Properties predicted by machine learning (not calculations):

We ran ML-r²SCAN+rVV10 on Ba3MgZrMnS7 (Cm) and found that its highest phonon frequency is 389 cm-1.
We ran ML-r²SCAN on Ca7Hf2NiRh9 (P-3m1) and found that its hydrostatic bulk modulus is 96 GPa.
When the titanium chromium oxide TiCr2O6 (I4132) is calculated with ML-r²SCAN, the lead of parallel spins over the best other order is 14 meV per magnetic atom.
When the α-GaGeTe (0001)/spinel ZnCr2O4 (110) interface is calculated with ML-r²SCAN+rVV10, the shortest distance across is 3.0 Å.
We ran ML-r²SCAN on intermetallic Th2Zn4GaSn3 (P-4m2) and found that its interband ε2 (3 eV) is 20.
We ran ML-r²SCAN on SrCa3Zn6CdS11 (P21/c) (at 300 K) and found that its frequency below which heat is carried (90%) is 134 cm-1.
When the tantalum magnesium nitride TaMg2N (P4/nmm) is calculated with ML-r²SCAN, the cohesive energy is 4.7 eV/atom.
We ran ML-r²SCAN on intermetallic Ti16VCu7Ag8 (P4/mmm) and found that its elastic constant (C11) is 174 GPa.
We ran ML-r²SCAN+rVV10 on La11SiSb6Pb3 (P212121) and found that its lowest plasma frequency is 1.0 eV.
When Ti6Ga2H (Fm-3m) is calculated with ML-r²SCAN, the density is 5.4 g/cm³.
We ran ML-r²SCAN+U on InFeNi22WO30 (P63/mmc) (at 300 K) and found that its frequency below which heat is carried (50%) is 68 cm-1.
When Ag4AsS3 (I4/mmm) is calculated with ML-r²SCAN+rVV10, the longitudinal sound speed is 4.0 km/s.